Estimates, from a fitted model

For each compound: ML-estimated lattice constant c [Å]; ML-estimated atomic volume Ω [Å³]; ML-estimated Debye temperature Θ_D [K]; ML-estimated shear modulus [gigapascals]; ML-estimated thermal conductivity [W/mK]
hexagonal Al3V2N (No. 194): 10.98, 12.72, 616, 100, 8.5
tetragonal TiCd3O5 (No. 129): 8.56, 12.84, 362, 45, 3.15
tetragonal YMn11Ti (No. 139): 6.10, 14.05, 411, 71, 4.42
Mo2Zn3TeBa3O14 (P321): 7.20, 15.26, 313, 30, 1.15
rhombohedral Cs4KRbGa2F12 (No. 166): 14.24, 19.30, 226, 15, 0.90
InRbTe2 (R-3m): 11.67, 37.2, 143, 11, 0.92
hexagonal Mn3BH3O6 (No. 176): 5.42, 9.75, 460, 35, 2.20
tetragonal RbAgMnS2 (No. 139): 12.21, 24.0, 205, 16, 0.95